Estimated by a model fitted to DFT

crystal  method  remark  result
orthorhombic Ir₂Si(001) with a hexagonal TiB₂(0001) overlayer  ML-estimated r²SCAN+rVV10  -  work of separation (WoS) 5.75 J/m²
cubic MnS(100) with a cubic ZrMo₂(110) overlayer  ML-estimated r²SCAN+rVV10  this method failed a lab check: work of separation  work of separation (WoS) 2.42 J/m²
V(110) on KMgF3(110) (cubic perovskite structure)  ML-estimated r²SCAN+rVV10  this method failed a lab check: a work of adhesion's change between two substrates  interfacial cleavage energy 0.8 J/m²
InSe(0001) [P6₃/mmc] with a hexagonal TaSi₂(0001) overlayer  ML-estimated r²SCAN+rVV10  this method failed a lab check: work of separation  work of separation (WoS) 0.68 J/m²
K(110) on BaWO4(001) (scheelite structure)  ML-estimated r²SCAN+rVV10  this method failed a lab check: a work of adhesion's change between two substrates  interfacial cleavage energy 0.46 J/m²
orthorhombic Pt₂Ge₃(100) with a trigonal Ta₂C(0001) overlayer  ML-estimated r²SCAN+rVV10  -  work of separation (WoS) 3.98 J/m²
Cr(110) on Al-ended Ta2AlC(0001) (211 MAX structure)  ML-estimated r²SCAN+rVV10  this method has passed no lab check, and failed one on pairs that react  interfacial cleavage energy 3.74 J/m²
tetragonal In(001) with a hexagonal ZrB₂(11-20) overlayer  ML-estimated r²SCAN+rVV10  -  work of separation (WoS) 2.02 J/m²
P4/mmm CoPt(101) on Fd-3m Bi2Ir2O7(111)  ML-estimated r²SCAN+rVV10  -  work of separation (WoS) 2.2 J/m²
cubic BaO(100) with a cubic TbAs(100) overlayer  ML-estimated r²SCAN+rVV10  this method failed a lab check: work of separation  work of separation (WoS) 0.62 J/m²
orthorhombic BaZnOS(011) with an orthorhombic SrH₂(100) overlayer  ML-estimated r²SCAN+rVV10  -  work of separation (WoS) 0.82 J/m²
tetragonal Ti₃Ge(110) with a tetragonal Mo₂N(101) overlayer  ML-estimated r²SCAN+rVV10  -  work of separation (WoS) 4.37 J/m²